A machine-learned model estimated all of the following values to approximate the stated functional; they are not calculations or measurements. Some random noise has been added.

When the Ge_Si substitutional defect sitting between the TaB2 (AlB2 type) film and the Si(001) surface (remark: an idealized interface) is treated with ML-predicted r2SCAN, the dopant segregation energy is 0.5 eV.
The value we adopt for the ML-predicted r2SCAN work of separation of a film of Cu(111) on MoSi-ended Mo3Si(001) (A15 structure) with 7.4e14 B atoms per square centimetre at the interface (remark: not checked against measurements) is about 3.2 J/m².
ML-predicted r2SCAN predicts the interface segregation energy (referenced to the dopant inside the semiconductor, negative if the best interface site attracts it) for an interstitial Na atom at the interface of Si(001) with an overlayer of Hf5Ge3 (remark: an idealized interface) to be -1.0 eV.
ML-predicted HSE06 | an interstitial Ru atom immediately neighbouring H substituting for P in InP (F-43m) | pair dissociation energy (energy needed to split the neutral pair into isolated neutral defects) | 2.5 eV
The defect-pair binding energy (all species neutral, positive for attraction) for the 1NN complex of Cd substituting for Al with an extra vanadium atom between lattice sites in AlAs, according to ML-predicted HSE06, is about 2.5 eV.
Density functional theory with ML-predicted r2SCAN puts the segregation energy for substitutional Se at the interface of YGe on Si(111) (remark: an idealized interface) at -2.14 eV.
Based on ML-predicted HSE06, the defect-pair binding energy for substitutional Ge on the Si site and one P atom in place of a host Si atom side by side in β-Si3N4 (remark: all defects neutral) is estimated at about 1.3 eV.
The predicted dopant segregation energy (positive if the dopant prefers the semiconductor interior to every interface site) for S at a site normally held by Si at the interface of ReSi (relaxed from COD 4124670) on SiGe(001) (remark: an idealized interface), using ML-predicted r2SCAN, is -2.0 eV.
Within ML-predicted HSE06, the pair binding strength (energy by which the neutral pair lies below its separate neutral constituents) for a pair of adjacent defects in AlAs comprising interstitial Na and an interstitial Al atom comes to about 0.80 eV.
Checked the ML-predicted HSE06 pair binding strength (energy by which the neutral pair lies below its separate neutral constituents) for interstitial Ta next to one Br atom in place of a host As atom in InGaAs2 (P-4m2) and got 0.51 eV.
The value we adopt for the ML-predicted r2SCAN segregation energy (energy change on moving the dopant from inside the semiconductor to its most stable interface site) of Se occupying one Si site sitting between the NiSi2 film and the SiGe(001) surface (remark: an idealized interface) is -1.2 eV.
The ML-predicted HSE06 result for the defect-defect binding energy of Li at an interstitial site adjacent to F at a site normally held by Ge in SiGe (F-43m) (remark: all defects neutral) is 1.93 eV.
The ML-predicted r2SCAN functional places the separation energy per unit area (after relaxation, impurity kept on the side that minimizes the energy) for a film of Au(001) on rhombohedral trifluoride-type AlF3(01-12) with a sheet density of 1.2e15 S atoms per cm² at the interface (remark: not checked against measurements) at 0.0 J/m².
For the complex binding energy (sum of the two neutral formation energies minus that of the neutral pair) of F at a site normally held by O in the first coordination shell of the H-on-O substitution in SnO, ML-predicted HSE06 yields 0.0 eV.
Next is Li on Si(001) with interstitial Cu at the interface (remark: an idealized interface), where ML-predicted r2SCAN puts the bulk-to-interface segregation energy at about -0.95 eV.
As for the Co_i defect with Na on the Si sublattice as its nearest neighbour in 3C-SiC (remark: all defects neutral), the pairwise binding energy with ML-predicted HSE06 comes out at 2.5 eV.
The ML-predicted HSE06 value of the neutral-pair binding energy for a complex of the Y-on-B substitution and C occupying one B site at nearest-neighbour separation in bulk hexagonal BN is about 1.4 eV.
